ML-r²SCAN+SOC gives Br6CaHf [P-31c, trigonal] a spin splitting of the valence band of 0.0 meV.
ML-r2SCAN predicts that Hf2LuPt [P4/mmm, tetragonal] has a minimum principal-axis bare plasma energy ħω_p,min of 3.4 eV.
ML-r²SCAN+U gives CaO12Pu3Rb2 [P-1, triclinic] a predicted band gap with SOC of 1.1 eV.
ML-r2SCAN predicts that Al4Ce [I4/mmm, tetragonal] has a second-order elastic constant C33 of 116 GPa.